Task: estimate the ML-HSE06 result for TbBr2F in C2/c.
Answer: ε∞ 3.4

Task: estimate the ML-HSE06 result for CaV5Zn2MoO12 in R-3m.
Answer: ε∞ 5.7

Task: estimate the ML-r2SCAN+U and PBEsol+U result for Dy3Ni3H9Se2SO21 in R3m.
Answer: ε∞ 3.3

Q: What does ML-r2SCAN give for CaLaGaO4 in P2_12_12_1?
A: The r2SCAN electronic dielectric constant is 3.9.

Q: What does ML-HSE06 give for α-MnSO4?
A: The ε∞ is 2.7.

Task: estimate the ML-r2SCAN result for Cs3AsP2H6O9 in P2.
Answer: ε∞ 2.4

Q: What does ML-r2SCAN give for LiAt·H2O in Pmma?
A: The ε∞ is 3.4.

Task: estimate the ML-HSE06 result for K3Ta5O14 in P31m.
Answer: ε∞ 4.2

Q: What does ML-r2SCAN give for Ca6PtO8 in C2/c?
A: The ε∞ is 4.0.

Task: estimate the ML-r2SCAN result for ordered Cd0.25Zn0.75Te in P-4m2.
Answer: r2SCAN electronic dielectric constant 7.7

Task: estimate the ML-r2SCAN result for KLaPdO3 in C2/m.
Answer: ε∞ 5.0

Q: What does ML-HSE06 give for Si40C39 in I-4?
A: The ε∞ is 6.5.

Q: What does ML-HSE06 give for UO2F2 in R-3m?
A: The ε∞ is 2.7.

Q: What does ML-HSE06 give for K2Na6Li4I3Br9 in Cm?
A: The ε∞ is 2.8.

Task: estimate the ML-HSE06 result for Rb2TeBr6 in P-1.
Answer: ε∞ 3.9

Task: estimate the ML-r2SCAN result for KNaSeO4 in I-4.
Answer: ε∞ 2.2